Surrogate-model predictions:

Compound	Space group	Functional	Remark	Result
Li3GdS3	P-31m, No. 162	ML-r²SCAN+rVV10	-	modulus of rigidity (G) 31 GPa
junction between SrTixGe1−xO3 (x = 0.25) and lead titanate grown on K0.5Na0.5Nb0.5Sb0.5O3(001)	-	an ML model of a dielectric-dependent hybrid with spin–orbit coupling	this method failed a lab check	conduction band offset ΔE_c (positive if lower in SrTi0.25Ge0.75O3) -0.6 eV